# Output of a DFT surrogate for possibly hypothetical materials (not first-principles results)

Calculations on Ta in dilute solid solution in aluminum (Al) with ML-DFT-r2SCAN yield an E_sol relative to the pure solute element of -0.74 eV.